Estimated by a model fitted to DFT

crystal & symmetry & case & theory & remark & result \\
\hline
wurtzite ZnO & - & Ca at a Zn site paired with a Cr interstitial & estimated HSE06 & - & fixed-charge binding energy for Ca_Zn(0) + Cr_i(+2) → Ca_Zn–Cr_i(+2) 0.17 eV \\
zinc-blende ZnSe & - & F on Se's site next to Mg on Zn's site & surrogate HSE06 & - & energy gain upon F_Se(+1) + Mg_Zn(0) → F_Se–Mg_Zn(+1) 0.46 eV \\
crystalline InGaZnO4, with Ga and Zn ordered in rows & - & Hf_Ga-V_In pair & estimated HSE06 & - & binding energy (positive if they attract) (Hf_Ga(+1) + v_In(0) → Hf_Ga–v_In(+1)) 0.2 eV \\
HfSiO4 & - & C interstitial [+2], zircon-type & ML-estimated r2SCAN & - & migration barrier 1.67 eV \\
tetragonal SrTiO3 & I4/mcm & La on Sr's site next to Nb on Sr's site & estimated HSE06 & shallow levels aren't counted & transition level for +3/+2 relative to the VBM 2.74 eV \\
MoS2 & P63/mmc & interstitially diffusing Ca, q = +2, bulk 2H & estimated r2SCAN & - & diffusion barrier 1.37 eV \\
wurtzite gallium nitride & P6$_{3}$mc & complex formed by a vacancy on the N sublattice and a vanadium interstitial defect & ML-predicted HSE06 & - & binding energy E$_{b}$ for E$_{F}$ at midgap (energy cost of separating the pair) 0.65 eV \\
In0.5Ga0.5As, with In and Ga in alternate (001) planes (the real alloy is mostly random) & - & nearest-neighbor pair of an extra, interstitial Be atom and a F_As substitution & ML-HSE06 & - & binding energy (positive if they attract) (between neutral defects) 1.22 eV \\
monoclinic HfO$_2$ & P2$_1$/c & vanadium in an interstitial position next to Ti at the Hf position & estimated HSE06 & shallow levels aren't counted & transition level ε(4+/3+) measured from the VBM 0.02 eV \\
wurtzite AlN & - & one As atom in place of a host N atom directly beside one Y atom in place of a host Al atom & ML-HSE06 & shallow levels aren't counted & thermodynamic charge transition level (+3/+2) from the valence band 0.63 eV \\
low quartz (SiO2) & - & Fe_Si substitutional defect in the first coordination shell of N on the O sublattice & estimated HSE06 & shallow levels aren't counted & location of ε(-1/-2) above the valence band edge 5.55 eV \\
zinc-blende SiGe & - & nearest-neighbor pair of a Cr_i interstitial and interstitial Cr, an ordered alloy & ML-estimated HSE06 & shallow levels aren't counted & charge transition level (+2/+1) below the conduction band minimum 0.7 eV \\
cubic In2O3 & - & single Ca atom replacing In in the first coordination shell of an extra Mn atom between lattice sites & estimated HSE06 & - & stabilization energy of the pair in Ca_In(-1) + Mn_i(+3) → Ca_In–Mn_i(+2) 1.77 eV \\
HfZrO4 & Pc & Li-on-Hf substitution in the first coordination shell of Re occupying one Hf site, an ordered alloy & ML-HSE06 & - & binding energy of the -6 complex -1.05 eV \\
α-Al2O3 & - & Se on O's site next to W on Al's site & surrogate HSE06 & - & binding energy at E_F = the conduction band's bottom 1.18 eV \\
ZrO2 & - & +1 state of the Sb interstitial, monoclinic & ML-HSE06 & - & hopping barrier for long-range diffusion 2.2 eV \\
zinc-blende GaAs & - & Ag_Ga substitution paired with a Sn atom occupying a Ga site & ML-predicted HSE06 & shallow levels aren't counted & E(+1/0) − E_VBM 0 eV \\
hexagonal La2O3 & P-3m1 & Nb on La's site next to interstitial O & estimated HSE06 & - & binding energy at E_F = the conduction band's bottom 0.16 eV \\
litharge-type SnO & - & P occupying one Sn site with Cd substituting for Sn as its nearest neighbour & surrogate HSE06 & - & binding energy (positive if they attract) (Cd_Sn(0) + P_Sn(+1) → Cd_Sn–P_Sn(+1)) 0.37 eV \\
zinc-blende BN & - & Mg_B-Se_N complex & estimated HSE06 & shallow levels aren't counted & +1/0 ionization level above the VBM 0.67 eV \\
AlAs & - & B_int(+3), zinc-blende & ML-estimated r2SCAN & - & migration enthalpy 0.69 eV \\
silicon & - & nearest-neighbor pair of palladium on the silicon site and a nitrogen atom occupying a silicon site & surrogate HSE06 & - & binding energy (positive if they attract) (N_Si(0) + Pd_Si(0) → N_Si–Pd_Si(0)) 1.55 eV \\
bixbyite Sc2O3 & - & interstitial Cu carrying total charge +2 & estimated r2SCAN & - & hopping barrier for long-range diffusion 1.15 eV \\
3C-SiC & F-43m & substitutional Sn on the C site and substitutional S on the Si site on neighbouring sites & estimated HSE06 & - & complex binding energy with E_F at the valence band's top -0.02 eV \\
anatase TiO2 & - & vacancy of Ti next to interstitial Ni & estimated HSE06 & - & defect-pair binding energy for v_Ti(0) + Ni_i(+2) → v_Ti–Ni_i(+2) 1.07 eV \\
tetragonal GeO2 & - & Be atom occupying a Ge site paired with an extra, interstitial Fe atom & ML-predicted HSE06 & shallow levels aren't counted & +2/+1 charge-state transition energy above the VBM 0.41 eV \\
bulk 2H-WS2 & - & F_S-Mg_W pair & ML-predicted HSE06 & shallow levels aren't counted & location of ε(-1/-2) above the valence band edge 0.84 eV \\
zinc-blende InP & - & As on In's site next to B on In's site & surrogate HSE06 & - & fixed-charge binding energy for As_In(+1) + B_In(0) → As_In–B_In(+1) 0.08 eV \\
diamond (C) & - & C vacancy next to a Co atom at an interstitial site & estimated HSE06 & shallow levels aren't counted & 0/-1 thermodynamic level below the CBM 2.83 eV \\
β-Ga2O3 & C2/m & nearest-neighbour pair of W at a site normally held by Ga and a vacant O site & estimated HSE06 & shallow levels aren't counted & transition level above valence band (+5/+4) 1.14 eV \\
β-Si3N4 & - & Na substituting for Si immediately neighbouring P occupying one Si site & ML-predicted HSE06 & - & binding energy with the Fermi level at the conduction band's bottom -2.02 eV \\
wurtzite BeO & - & Y_Be–V_Be complex [-1] & ML-estimated r2SCAN & - & hopping barrier for long-range diffusion 2.51 eV \\